Estimates, from a fitted model

# ML-estimated average atomic volume [Å³]; ML-estimated heat conductivity [W m⁻¹ K⁻¹]; ML-estimated Debye temperature θ_D [K]; ML-estimated CTE [10⁻⁶/K]
Li6H5O8Ga | 9.34 4.05 490 18.3
Cs5TlCSe3O3 | 32.6 0.54 120 26.7
Li10H5F4S2 (P-1) | 10.10 3.35 590 29.2
Cu2HgSiSe4 | 22.3 1.04 220 8.9
Ce2SnGe2O7 | 15.19 2.02 350 9.0
CsZr6BBr14 | 28.2 0.73 170 25.1
InKSe4Si | 29.3 0.87 170 18.5
CaY2S4 | 23.4 2.43 320 11.2
SmMn2BiSe2O11 | 14.04 1.38 330 9.3
RbAl3S5 (Pnma) | 24.7 1.64 270 17.3
YCaSO | 17.57 21.4 420 13.3
CsSnP | 34.1 1.35 190 19.6
HgH2C2Br2N (P-1) | 18.56 0.99 140 29.5
SrEu2Ti3O10 | 12.11 2.16 510 8.4
RbNiC3S3N3 | 19.92 1.99 210 21.5
LaCo0.54Ni0.46O3 | 11.45 3.43 400 12.6
zinc nitride fluoride | 13.10 6.3 370 9.8
Na3IO5 | 13.40 2.08 370 29.2
CsC3Br7O3 | 26.8 0.75 120 37.5
Na4CaZnPd2F12 | 13.11 1.41 360 21.2
Zr2InN | 17.10 21.0 400 8.8
CsHgTi3S3N3 (P21/c) | 19.41 1.73 260 11.7
Na5SmW4O16 | 14.52 1.52 330 16.3
Co2F2Fe2OSe2 | 14.40 3.37 270 13.0
Sc2Tl4CO11 | 12.85 2.12 310 10.8
NiCuP2O7 | 10.67 3.81 480 8.4
ZnIr2Pt2 | 14.42 45.5 310 8.6
EuAu2Ga2 | 20.7 22.4 180 16.0
Ca2CdIrO6 | 12.54 2.71 390 10.3
CsTb2Na3S5 | 25.8 1.07 260 19.3
As4Zn3C4H20N2O12 (C2/c) | 10.45 1.20 300 21.6
CuH4C2Se2N2O2 (Pnma) | 13.61 1.65 230 20.9